Machine-learning estimates, not calculations

{"formula": "NiAl(110) on PbWO4(001) (scheelite structure)", "xc": "ML-estimated r²SCAN+rVV10", "remark": "this method failed a lab check: a work of adhesion's change between two substrates", "work of separation W_sep [J/m^2]": 0.7}
{"formula": "barium disilicate (100)/aluminum antimonide (111)B", "xc": "ML-estimated r²SCAN+rVV10", "work of separation W_sep [J/m^2]": 0.9}
{"formula": "bcc tungsten(111)/TaNi2(112)", "xc": "ML-estimated r²SCAN+rVV10", "work of separation W_sep [J/m^2]": 5.2}
{"formula": "Pm-3m TmAu(110) on I4/mmm TiAl3(101)", "xc": "ML-estimated r²SCAN+rVV10", "work of separation W_sep [J/m^2]": 2.6}
{"formula": "SrAg5(10-10)/ruthenium aluminide (110)", "xc": "ML-estimated r²SCAN+rVV10", "work of separation W_sep [J/m^2]": 2.2}
{"formula": "potassium bromide (100)/lanthanum fluorosulfide (001)", "xc": "ML-estimated r²SCAN+rVV10", "work of separation W_sep [J/m^2]": 0.2}
{"formula": "lead selenide (110)/strontium sulfide (100)", "xc": "ML-estimated r²SCAN+rVV10", "work of separation W_sep [J/m^2]": 0.5}
{"formula": "NbIr3(100)/iron palladium (101)", "xc": "ML-estimated r²SCAN+rVV10", "work of separation W_sep [J/m^2]": 4.5}
{"formula": "aluminum(110)/tetragonal zirconia(001)", "xc": "ML-estimated r²SCAN+rVV10", "remark": "this method failed a lab check: work of separation", "work of separation W_sep [J/m^2]": 1.1}
{"formula": "aluminum(111)/titanium nitride (110) interface", "xc": "ML-estimated r²SCAN+rVV10", "remark": "this method has passed no lab check, and failed one on pairs that react", "work of separation W_sep [J/m^2]": 2.8}
{"formula": "Pm-3n V3Sn(100) on Fm-3m Th(100)", "xc": "ML-estimated r²SCAN+rVV10", "work of separation W_sep [J/m^2]": 3.1}
{"formula": "TiAlN2(001) [rock salt (100)]/silver(110)", "xc": "ML-estimated r²SCAN+rVV10", "work of separation W_sep [J/m^2]": 1.8}
{"formula": "R-3m KTbS2(10-14) on P4/nmm LaCuOSe(100)", "xc": "ML-estimated r²SCAN+rVV10", "work of separation W_sep [J/m^2]": 1}
{"formula": "niobium-tin(111)/PbTi3O7(101)", "xc": "ML-estimated r²SCAN+rVV10", "remark": "this method failed a lab check: work of separation", "work of separation W_sep [J/m^2]": 1.9}
{"formula": "C2/m TiO(001) on I41/amd YSi2(103)", "xc": "ML-estimated r²SCAN+rVV10", "work of separation W_sep [J/m^2]": 2}
{"formula": "vanadium(110)/palladium monosilicide (011) interface", "xc": "ML-estimated r²SCAN+rVV10", "remark": "this method has passed no lab check, and failed one on pairs that react", "work of separation W_sep [J/m^2]": 3.9}
{"formula": "titanium aluminide (101)/lithium gallate (100) interface", "xc": "ML-estimated r²SCAN+rVV10", "remark": "this method failed a lab check: a work of adhesion's change between two substrates", "work of separation W_sep [J/m^2]": 2.4}
{"formula": "titanium trialuminide (101)/molybdenum disilicide (101)", "xc": "ML-estimated r²SCAN+rVV10", "work of separation W_sep [J/m^2]": 3.3}
{"formula": "iron(110)/molybdenum mononitride (10-10)", "xc": "ML-estimated r²SCAN+rVV10", "work of separation W_sep [J/m^2]": 4.2}
{"formula": "PaAs(100)/aluminum carbide (0001)", "xc": "ML-estimated r²SCAN+rVV10", "remark": "this method failed a lab check: work of separation", "work of separation W_sep [J/m^2]": 1}
{"formula": "titanium nitride (001)/SrVO3(110) interface", "xc": "ML-estimated r²SCAN+rVV10", "remark": "this method has passed no lab check, and failed one on pairs that react", "work of separation W_sep [J/m^2]": 1.3}
{"formula": "pentamolybdenum trisilicide (110)/LaPt2(110)", "xc": "ML-estimated r²SCAN+rVV10", "work of separation W_sep [J/m^2]": 3.4}
{"formula": "Pm-3m LuMg(100) on P42/mnm MoO2(001)", "xc": "ML-estimated r²SCAN+rVV10", "work of separation W_sep [J/m^2]": 3.7}
{"formula": "silver(110)/distrontium germanide (010)", "xc": "ML-estimated r²SCAN+rVV10", "remark": "this method failed a lab check: work of separation", "work of separation W_sep [J/m^2]": 1.7}